Estimated by a model fitted to DFT

We ran ML-estimated r2SCAN+rVV10 on GaF3(01-12) [R-3c] with an Ag(111) [Fm-3m] overlayer (remark: this method failed a lab check: work of separation) and found that its work of separation (WoS) is 0.55 J m⁻².